Surrogate-model predictions

## antifluorite magnesium silicide (111) covered by antiperovskite Ti3AlN(111)
ML-estimated r2SCAN+rVV10 results
remark: this method failed a lab check: work of separation
work of separation: 1.7 J/m2

## cubic LuRh2(110) covered by α-V2C(110)
ML-estimated r2SCAN+rVV10 results
work of separation: 5.3 J/m2

## Fm-3m PaAs(100) on P63/mmc Pt2Si3(10-10)
ML-estimated r2SCAN+rVV10 results
work of separation: 1.9 J/m2

## rhodium(001) bonded to rhenium diboride (11−20)
ML-estimated r2SCAN+rVV10 results
remark: this method has passed no lab check, and failed one on pairs that react
work of separation: 5.5 J/m2

## CuAu(101) on VSi-ended V3Si(001) (A15 structure)
ML-estimated r2SCAN+rVV10 results
remark: this method has passed no lab check, and failed one on pairs that react
work of separation: 3.4 J/m2

## cobalt(0001) bonded to Mo-terminated molybdenum diboride (0001)
ML-estimated r2SCAN+rVV10 results
remark: this method has passed no lab check, and failed one on pairs that react
work of separation: 4.9 J/m2

## I4/mcm Nb5Si3(100) on Fd-3m LuRh2(100)
ML-estimated r2SCAN+rVV10 results
work of separation: 4.4 J/m2

## Pm-3m CuAu3(110) on I-4 ZnIn2Se4(100)
ML-estimated r2SCAN+rVV10 results
remark: this method failed a lab check: work of separation
work of separation: 1.1 J/m2

## hexagonal perovskite Ba5Ta4O15(0001) covered by hexagonal Pt2B(0001)
ML-estimated r2SCAN+rVV10 results
remark: this method failed a lab check: work of separation
work of separation: 0.7 J/m2

## cubic strontium titanate (110) covered by C40 niobium digermanide (10-10)
ML-estimated r2SCAN+rVV10 results
remark: this method failed a lab check: work of separation
work of separation: 1.6 J/m2

## tetragonal manganese(II) fluoride (100) covered by orthorhombic Ru2Si(001)
ML-estimated r2SCAN+rVV10 results
remark: this method failed a lab check: work of separation
work of separation: 0.8 J/m2

## cubic SrMg(100) covered by hexagonal Ta2AlC(0001)
ML-estimated r2SCAN+rVV10 results
work of separation: 2.6 J/m2

## cubic rhodium silicide (111) covered by rhombohedral Bi3Se4(0001)
ML-estimated r2SCAN+rVV10 results
work of separation: 1.8 J/m2

## trigonal Cs2PtC2(11-20) covered by β-W(100)
ML-estimated r2SCAN+rVV10 results
remark: this method failed a lab check: work of separation
work of separation: 1.7 J/m2

## tetragonal niobium arsenide (103) covered by cubic YMg(110)
ML-estimated r2SCAN+rVV10 results
work of separation: 2.5 J/m2

## rhombohedral RbLaO2(0001) covered by cubic yttrium dihydride (111)
ML-estimated r2SCAN+rVV10 results
remark: this method failed a lab check: work of separation
work of separation: 0.2 J/m2

## cubic calcium sulfide (100) covered by L12 ScRh3(100)
ML-estimated r2SCAN+rVV10 results
remark: this method failed a lab check: work of separation
work of separation: 1.9 J/m2

## cubic LuMg(111) covered by monoclinic Nb2Se(100)
ML-estimated r2SCAN+rVV10 results
work of separation: 2 J/m2

## tin(100) bonded to calcium carbonate (10−14)
ML-estimated r2SCAN+rVV10 results
remark: this method failed a lab check: a work of adhesion's change between two substrates
work of separation: 0.3 J/m2

## hexagonal NbAu2(10-11) covered by orthorhombic chrome carbide (101)
ML-estimated r2SCAN+rVV10 results
work of separation: 3.9 J/m2

## Hf(0001) on BaO-ended BaSnO3(001) (cubic perovskite structure)
ML-estimated r2SCAN+rVV10 results
remark: this method failed a lab check: a work of adhesion's change between two substrates
work of separation: 1.4 J/m2

## Fm-3m CaTe(100) on Fm-3m KCl(110)
ML-estimated r2SCAN+rVV10 results
work of separation: 0.3 J/m2

## hexagonal technetium(10-11) covered by tetragonal titanium aluminide (001)
ML-estimated r2SCAN+rVV10 results
work of separation: 5.5 J/m2

## rhombohedral zinc metagermanate (0001) covered by rhombohedral indium fluoride (0001)
ML-estimated r2SCAN+rVV10 results
work of separation: 0.8 J/m2